ML estimates (not simulated directly).

ML-r²SCAN+rVV10 run on β-WP2(010) on top of InSe(0001) [P-6m2] (remark: this method failed a lab check) finished: interface separation energy = 0.3 J/m2
ML-r²SCAN+rVV10 run on YLa4O5 (P3m1) finished: bulk elastic modulus = 121 GPa
ML-r²SCAN run on Cs3Tl2GeOsPb4 (P2_1) (remark: without LO-TO splitting) finished: highest-frequency Γ mode without LO–TO splitting = 231 1/cm
ML-r²SCAN run on Mo2TaZrC4 (Immm) finished: estimated bandgap energy = 0.0 eV
ML-r²SCAN+U run on MnSr7O8 (Fm-3m) finished: shear modulus = 59 GPa
ML-HSE06 with spin–orbit coupling run on In0.625Ga0.375P/Si on Si0.5Ge0.5(001) (remark: this method failed a lab check) finished: hole barrier from In0.625Ga0.375P into Si = -0.1 eV
ML-r²SCAN+U run on Rb3CdNi2F9 (P-3m1), at 300 K finished: κ_lat without phonon-isotope scattering = 2.2 W m⁻¹ K⁻¹
ML-r²SCAN+rVV10 with HSE06 band edges run on 1L phosphorene/Ti(10-11) interface (remark: this method failed a lab check) finished: n-type Schottky barrier = 0.9 eV
ML-r²SCAN+rVV10 run on TiN(001) bonded to MoC(10−11) (remark: this method failed a lab check) finished: work of interfacial separation per unit area = 2.4 J/m2
ML-r²SCAN run on MgAu/Si(001), with Sr segregation finished: interface energy = 0.7 J/m2
ML-r²SCAN+rVV10 with HSE06 band edges run on cubic Mg2Sn(110) covered by cubic AlP(110) finished: hole barrier from AlP into Mg2Sn = -1.6 eV
ML-r²SCAN with HSE06's shift run on amorphous Zr0.48Hf0.37Al0.15O1.93 (remark: a learned potential made the glass; this method failed a lab check) finished: estimated optical band gap (Tauc) = 5.2 eV
ML-HSE06 run on TiSc2CaO6 (R3), lithium interstitial (Li_i) (remark: further charges may be stable) finished: (0/+1) defect level above the top of the valence band = 4.3 eV
an ML model of the study of a defect (r²SCAN, against HSE06's band edges) run on W2KSbO8 (P-1), substitutional phosphorus on the oxygen site (PO) (remark: further charges may be stable) finished: defect formation energy (DFE) with E_F at the center of the band gap, under defect-favoring growth conditions = 4.5 eV
ML-r²SCAN+rVV10 run on amorphous Si51Al43P6 oxide (remark: a learned potential made the glass) finished: Young's modulus = 82 GPa
ML-HSE06 run on Li2Rb6TeAs2 (P-1), tellurium interstitial (Te_i) (remark: further charges may be stable) finished: (0/+1) defect level above the top of the valence band = 0.2 eV
ML-HSE06 run on RbBiSeS (C2) finished: E_f = -0.8 eV per atom
ML-HSE06 run on Bi2Te2Se (P21/m), Al on Se's site (remark: further charges may be stable) finished: (0/+1) defect level above the top of the valence band = 0.6 eV
ML-HSE06 run on half-Heusler PdMnTe finished: estimated bandgap energy = 0.2 eV
ML-HSE06 on a learned potential's paths run on CaTe (Pnma), calcium interstitial migration, ion charge: 2, path: the easiest finished: migration barrier E_m = 0.5 eV
ML-DD-RSH-CAM run on Zn3Ba2SeS4 (I-4m2), missing selenium atom (VSe) (remark: further charges may be stable) finished: (-1/0) defect level above the top of the valence band = 2.9 eV
ML-r²SCAN with HSE06 band edges run on ScVO8Se2 (P2_1/c), hydrogen interstitial (H_i) (remark: further charges may be stable) finished: (0/+1) defect level above the top of the valence band = 2.0 eV
ML-r²SCAN run on InRa2NO6 (C2/m) finished: static dielectric constant κ = 18
ML-r²SCAN run on MnWP2 (P6_3/mmc), Mn–W antisite pair, charge: 0 finished: ΔE for site exchange of a nearby atom pair = 2.1 eV